a-Fe<sub>44</sub>Co<sub>19</sub>P<sub>37</sub> / ML-r2SCAN meta-GGA (remark: a learned potential made the glass) / density 6.77 g/cm3
glassy Sb<sub>31</sub>Ge<sub>8</sub>Te<sub>61</sub> / ML-r²SCAN+rVV10 (remark: a learned potential made the glass) / density 5.79 g/cm3
glassy Sb<sub>8</sub>Te<sub>92</sub> / ML-r²SCAN+rVV10 (remark: a learned potential made the glass) / density 5.82 g/cm3
glassy Sb<sub>40</sub>Nb<sub>8</sub>S<sub>52</sub> / ML-r²SCAN+rVV10 (remark: a learned potential made the glass) / density 4.31 g/cm3